Surrogate-model predictions

Compound  Space group  Case  Theory  Migration barrier [eV]
SiC  F-43m  Ni migration by the vacancy mechanism, 3C, on Si's site, paired with a vacancy of Si, charge 0  ML-predicted r²SCAN  4.68